Ba3SnP3 (space group #14), O replacing P by ML-HSE06 (remark: further charges may be stable) => ε(0/+) − Ev 0.78 eV